Within ML-r2SCAN meta-GGA, Sn2Al4NiCa2 (space group I4/mmm, tetragonal) is found to have an estimated bandgap of 0.0 eV.

Within ML-r2SCAN+rVV10, C9H6O8Pb2 (space group P-1, triclinic) is found to have an average electron effective mass of 3 m₀.

a film of tetragonal Ti5Se4(100) on rhombohedral CuRhO2(10-14) was studied in ML-r2SCAN+rVV10 with HSE06 band edges (remark: this method failed a lab check), where its n-type Schottky barrier height equals 1.1 eV.

PtSi5 (space group I4/mcm) was studied in ML-r2SCAN meta-GGA (remark: without LO-TO splitting), where its highest phonon wavenumber at q = 0 (without LO–TO splitting) equals 471 cm^-1.

Within ML-r2SCAN+rVV10, a neutral Hg vacancy in Hg2Cd2MgTe5 (space group I-4m2) (Hg-rich) is found to have an E_form of 1.6 eV.

V_Mg[0] in AlTlMgSe4 (space group I-4, tetragonal) (Mg-rich chemical potentials) was studied in ML-r2SCAN+rVV10, where its E_form equals 4.7 eV.

Within ML-HSE06 hybrid DFT, amorphous Ta42Al32La26 oxide (remark: a learned potential made the glass) is found to have an estimated band gap (tail states included) of 5.1 eV.

glassy Y30As43S27 was studied in ML-r2SCAN+rVV10 (remark: a learned potential made the glass), where its volumetric mass density equals 4.9 g/cm^3.